Machine-learning estimates, not calculations

An I-for-O substitution complexed with a Lu-for-Hf substitution in m-hafnium oxide was studied in estimated DFT-HSE06 (remark: shallow levels aren't counted), where its (+2/0) defect level above the top of the valence band equals 1.4 eV.
A Be-for-Si substitution complexed with a Ga-for-Si substitution in β-silicon nitride (P63/m, #176) was studied in ML-DFT-HSE06 (remark: shallow levels aren't counted), where its (+1/0) defect level above the top of the valence band equals 0.04 eV.